Q: What does ML-r²SCAN+rVV10 give for the interface between CoAl(110) and Mg-terminated cubic perovskite-structured KMgF₃(001) (remark: this method failed a lab check)?
A: The ideal work of separation is 0.5 J m-2.

Task: estimate the ML-r²SCAN+rVV10 result for Au(111) on CaMoO4(112) (scheelite structure) (remark: this method failed a lab check).
Answer: ideal work of separation 0.5 J m-2

Q: What does ML-r²SCAN+rVV10 give for the interface between Os(0001) and B-terminated aluminium diboride-structured ScB₂(112̄1) (remark: this method failed a lab check)?
A: The ideal work of separation is 5.0 J m-2.

Q: What does ML-r²SCAN+rVV10 give for the interface between Sb(0001) and antifluorite-structured Na₂O(111) (remark: this method failed a lab check)?
A: The ideal work of separation is 0.3 J m-2.

Q: What does ML-r²SCAN+rVV10 give for the interface between Pb(111) and orthorhombic perovskite-structured NaTaO₃(120) (remark: this method failed a lab check)?
A: The ideal work of separation is 0.3 J m-2.

Task: estimate the ML-r²SCAN+rVV10 result for the interface between Pb(001) and rock salt-structured NbN(110) (remark: this method failed a lab check).
Answer: ideal work of separation 1.6 J m-2

Task: estimate the ML-r²SCAN+rVV10 result for the interface between Cu₃Au(111) and B-terminated aluminium diboride-structured TiB₂(0001) (remark: this method failed a lab check).
Answer: ideal work of separation 3.6 J m-2

Task: estimate the ML-r²SCAN+rVV10 result for the interface between NiAl(110) and B-terminated aluminium diboride-structured HfB₂(0001) (remark: this method failed a lab check).
Answer: ideal work of separation 4.1 J m-2

Q: What does ML-r²SCAN+rVV10 give for the interface between Hf(0001) and anti-rutile-structured Ti₂N(101) (remark: this method failed a lab check)?
A: The ideal work of separation is 3.7 J m-2.

Task: estimate the ML-r²SCAN+rVV10 result for the interface between Al(111) and Si-terminated W5Si3-structured W₅Si₃(110) (remark: this method failed a lab check).
Answer: ideal work of separation 2.3 J m-2

Task: estimate the ML-r²SCAN+rVV10 result for the interface between Ce(001) and β-YF3-structured YF₃(001) (remark: this method failed a lab check).
Answer: ideal work of separation 1.0 J m-2

Task: estimate the ML-r²SCAN+rVV10 result for the interface between Pt(111) and C-terminated ζ-Fe2N-structured W₂C(110) (remark: this method failed a lab check).
Answer: ideal work of separation 3.7 J m-2